Values estimated by a neural network for possibly hypothetical materials (not first-principles results)

Calculations on CoGa2Mn (P-6m2) with ML-DFT-r2SCAN yield a predicted band gap Eg of 0.00 eV.
With an ML model of a learned potential, we obtain for a-Ge₁₅Si₁₂Te₇₃ a volumetric mass density of 4.96 g/cc.
Calculations on the Pd-Nb-Sn compound PdNb₆Sn (Amm2) with ML-DFT-r2SCAN yield a Drude plasma frequency of 3.47 eV.
Calculations on Mn2Ir4ZnGa3 (P-4m2) with ML-DFT-r2SCAN yield a heat of formation of -0.46 eV per atom.
With ML-DD-RSH-CAM, we obtain for the Fe_Ge defect in Fe₄GeO₈ (C2/m) (remark: further charges may be stable) a trap level Et − Ev (0/+) of 0.83 eV.
With ML-DFT-r2SCAN, we obtain for crystalline Tl on amorphous HfSiO4 with 4.5 O/nm² between them (remark: a learned potential made the glass; this method failed a lab check) a gate electrode EWF of 4.99 eV.
With ML-DFT-r2SCAN, we obtain for Tb₂TeS₂ (Immm) an optical dielectric constant of 6.20.
Calculations on ZnO (101̄0) covered by V₂O₅ (001) with ML-r2SCAN+rVV10 with HSE06 band edges yield a valence band lineup (V₂O₅ measured from ZnO) of -1.84 eV.
With ML-HSE06 with spin–orbit coupling, we obtain for the GaAs₀.₅₆₂₅P₀.₃₁₂₅Sb₀.₁₂₅/Ga₀.₃₁₂₅In₀.₆₈₇₅P interface on Ge(110) (remark: this method failed a lab check) a conduction band lineup (In₀.₆₈₇₅Ga₀.₃₁₂₅P measured from GaAs₀.₅₆₂₅P₀.₃₁₂₅Sb₀.₁₂₅) of -0.10 eV.
Calculations on amorphous Ge43Se41Te16 with ML-DFT-r2SCAN (remark: a learned potential made the glass) yield a low-frequency dielectric constant of 18.4.
With ML-r2SCAN+rVV10 with HSE06 band edges, we obtain for HfS₂ monolayer contacted by As (011̄2) (remark: this method failed a lab check) a barrier height ΦBn of 0.25 eV.
With ML-DFT-r2SCAN, we obtain for MoV₁₀Y₇SrO₃₈ (I4₁md) an ε(0) of 14.9.
With ML-r2SCAN with HSE06's shift, we obtain for amorphous Ta54Zr26La20 oxide (remark: a learned potential made the glass; this method failed a lab check) a predicted Tauc bandgap Eg of 4.88 eV.
With ML-DFT-r2SCAN, we obtain for a-(Sc₂O₃)₀.₃₈₅(WO₃)₀.₃₆₁(La₂O₃)₀.₁₈(Ga₂O₃)₀.₀₇₄ (remark: a learned potential made the glass) a low-frequency dielectric constant of 19.1.
Calculations on Rb3OI (P63/mmc) with ML-DFT-r2SCAN yield an average linear thermal expansion coefficient at 300 K of 32.6 ×10⁻⁶ K⁻¹.
Calculations on BaSnSbAuS₅ (P1) with ML-DFT-HSE06 yield a predicted band gap Eg of 2.01 eV.